Approximate values from a learned model for known or invented materials:

rhodium (111) bonded to niobium disilicide (0001) by ML-r2SCAN+rVV10 (remark: this method failed a lab check) → work of separation 5.44 J/m²